compound & symmetry & theory & remark & result \\
\hline
amorphous 53La$_{2}$O$_{3}$·47Al$_{2}$O$_{3}$ & - & ML-r2SCAN with HSE06's shift & a learned potential made the glass; this method failed a lab check & refractive index at 633 nm 1.901 \\
SrAgIr & C2/m & ML-r2SCAN & - & daylight through a 10 nm film 27.9 % \\
orthorhombic KRh$_{6}$ & Cmcm, orthorhombic & ML-r2SCAN & - & interband ε2 (2 eV) 21.8 \\
trigonal C$_{3}$Hf$_{2}$Ti & P-3m1, trigonal & ML-r2SCAN & - & elastic constant (C12) 121 GPa \\